an ML model of a dielectric-dependent hybrid+SOC gives the interface of Ca0.5Pb0.5Zr0.5Hf0.5O3 with CaSnO3 on a (001) CaZrO3 substrate (remark: this method failed a lab check) a valence band discontinuity ΔEv (positive if higher in Ca0.5Pb0.5Zr0.5Hf0.5O3) of 1.79 eV.
ML-r2SCAN+rVV10 with HSE06 band edges predicts that a film of Zr2Si (101) on Ca3PN (110) (remark: this method failed a lab check) has an n-type Schottky barrier height of 0.61 eV.
ML-BEEF-vdW, on RPBE's structures predicts that the (0001) surface of TiScC2 [R-3m] has an E_ads(H) from BEEF-vdW of -1.11 eV.
ML-r2SCAN with hybrid band edges predicts that a-Hf0.5Si0.5O1.45N0.36 deposited on 1L WSe2 (remark: a learned potential made the glass; this method failed a lab check) has a conduction band discontinuity ΔEc (positive if higher in Hf0.5Si0.5O1.45N0.36) of 1.46 eV.
ML-HSE06 hybrid DFT predicts that Ag5Hf2GeF15 [Pbcn, #60] has a predicted electronic band gap of 3.82 eV.
ML-r2SCAN meta-GGA gives PtOs2Fe2V2Al(112) [P4mm, #99] a surface energy per unit area of 2.48 J/m².
ML-rev-vdW-DF2 gives CuBiCl4 [I41/a, #88] an enthalpy of formation of -0.86 eV atom⁻¹.
ML-r2SCAN meta-GGA gives amorphous Hf76Cu15Ta9 oxide (remark: a learned potential made the glass) an ε(0) of 19.3.
ML-r2SCAN meta-GGA gives Mg2BaS3 [P-3m1, #164] an electronic part of the relative permittivity (εel) of 5.15.
ML-r2SCAN with HSE06 band edges gives WNi4 on GaN(000-1) (remark: this method failed a lab check) an n-type Schottky barrier height of 1.30 eV.
ML-RPBE predicts that Ga3Al3GeAs7(001) [P1, #1] has a ΔE_H (RPBE) of -0.25 eV.
ML-r2SCAN+rVV10 gives the (100) surface of AgGaGeSnP4 [I-4] a valence band maximum below the vacuum level of 5.23 eV.
ML-r2SCAN meta-GGA gives Ti3O3N2 [Cmc21, #36] (T/K = 300) an isotopically pure lattice thermal conductivity of 8.2 W m-1 K-1.
ML-r2SCAN+rVV10 with HSE06 band edges gives a film of TaSe3 (001) on AlAs (110) (remark: this method failed a lab check) an n-type Schottky barrier height of 1.06 eV.
ML-r2SCAN+rVV10 with HSE06 band edges predicts that Ba (110) in contact with rhombohedral perovskite-type LaAlO3 (10−10) has an n-type Schottky barrier height of 0.73 eV.
ML-r2SCAN+rVV10 gives CuBi3SrS6(110) [Pmc21, #26] a valence band maximum below the vacuum level of 4.82 eV.
ML-r2SCAN+rVV10 gives the (001) surface of RuTe5 [P21/m] a vacuum work function of 4.70 eV.
ML-r2SCAN meta-GGA predicts that Sc2Ti3Ag2Bi2Pd3 [C2] has a K0 of 109 GPa.
ML-r2SCAN+rVV10 on a learned potential's paths predicts that K_i migration in KFr2I3 [P-3m1, #164] (ion charge: 1, path: the easiest) has a diffusion barrier of 0.27 eV.
ML-HSE06 hybrid DFT predicts that Li2CrO4 [I41/amd] has a predicted electronic band gap of 3.81 eV.
ML-r2SCAN+rVV10 with HSE06 band edges gives an arsenic monovacancy in MgBa2As2 [Cmc21, #36] (remark: further charges may be stable) a charge-state transition level (+1/0) referenced to the VBM of 1.46 eV.
ML-r2SCAN meta-GGA gives Bi2O2Se(103) [I4/mmm, #139] (from the bulk band edges) a valence band maximum below the vacuum level of 5.06 eV.
ML-r2SCAN meta-GGA predicts that Ga2Zn5O8 [R3m, #160] (remark: without LO-TO splitting) has a maximum zone-center phonon frequency (no LO-TO splitting) of 671 cm-1.
ML-r2SCANh predicts that Mg38PbO39 [P-6, #174] has a static k value of 12.4.